Estimated by a model fitted to DFT

Calculations on Immm Ti3B4(001) on I4/mcm Hf2Ge(211) with ML-estimated r2SCAN+rVV10 yield a work of separation of 3.18 J/m².
With ML-estimated r2SCAN+rVV10, we obtain for the cubic TbMg(111)/cubic TiIr3(110) interface a work of separation of 4.05 J/m².
With ML-estimated r2SCAN+rVV10, we obtain for Pm-3m MgAu(110) on F-43m GaN(110) (remark: this method failed a lab check: work of separation) a work of separation of 2.46 J/m².
With ML-estimated r2SCAN+rVV10, we obtain for Rh(111) on LiYF4(112) (scheelite structure) (remark: this method failed a lab check: a work of adhesion's change between two substrates) a work of separation of 0.59 J/m².
Calculations on the cubic LaMg(111)/orthorhombic WTe2(001) interface with ML-estimated r2SCAN+rVV10 yield a work of separation of 1.28 J/m².
With ML-estimated r2SCAN+rVV10, we obtain for the cubic BP(110)/cubic Na3OCl(110) interface a work of separation of 0.56 J/m².
Calculations on P63/mmc InGaO3(10-12) on Fm-3m PbTe(100) with ML-estimated r2SCAN+rVV10 yield a work of separation of 0.67 J/m².
With ML-estimated r2SCAN+rVV10, we obtain for P-3m1 HfTe2(0001) on I4/mmm WSi2(001) a work of separation of 0.7 J/m².
With ML-estimated r2SCAN+rVV10, we obtain for the tetragonal Cr5B3(101)/tetragonal ZnGeP2(100) interface (remark: this method failed a lab check: work of separation) a work of separation of 3.11 J/m².
Calculations on the tetragonal RuO2(101)/hexagonal FeSn(0001) interface with ML-estimated r2SCAN+rVV10 yield a work of separation of 3.48 J/m².
Calculations on the cubic HoRh(111)/cubic NiO(100) interface with ML-estimated r2SCAN+rVV10 (remark: this method failed a lab check: work of separation) yield a work of separation of 1.86 J/m².
With ML-estimated r2SCAN+rVV10, we obtain for the tetragonal MoSi2(110)/tetragonal BaTe2(101) interface (remark: this method failed a lab check: work of separation) a work of separation of 1.29 J/m².